Estimates, from a fitted model

For each compound: ML-estimated ion-clamped dielectric constant; ML-estimated bulk modulus B [GPa]; ML-estimated Young's modulus [GPa]; ML-estimated melting temperature T_m [K]
Yb3BBr12: 3.44, 15.0, 19.4, 692
TbGaO3: 3.93, 188, 236, 2063
BiH3: 6.7, 13.4, 18.6, 322
Pb0.24Sn0.76Te: 44.8, 40.0, 61, 1075
ZnP3F17: 1.80, 14.5, 22.6, 325
K2Mn3As6S19: 6.0, 21.3, 29.5, 751
Br2O5: 3.78, 17.1, 28.3, 378
In0.4Al0.6As: 9.4, 70, 90, 1402
LaAlS3: 6.9, 81, 92, 1550
DyNdO3: 4.18, 151, 182, 2461
Na2HfO3 (C2/c): 3.28, 88, 137, 1894
Cd3In4I3Br7: 5.4, 18.1, 22.8, 600
Al2CN3: 3.69, 124, 174, 1622
KGe3 (No. 140): 13.5, 28.5, 42.0, 751
Cd2Si: 17.5, 63, 83, 854
LiCS: 3.91, 24.2, 31.4, 780
Ti0.15Zr0.85O2: 4.95, 173, 230, 2287
MoCl4: 4.73, 17.3, 24.7, 557
Al0.64In0.13Ga0.0575La0.1725N: 5.1, 158, 223, 2070
Mg0.97Fe0.03O: 2.99, 166, 294, 2684
Sr2Mg2Co12O22: 5.7, 151, 151, 1659
NdAlOSe2: 6.5, 76, 95, 1489
In5Ga2P7: 9.3, 73, 97, 1301
Fe0.25Mg0.75Se: 5.6, 53, 64, 1523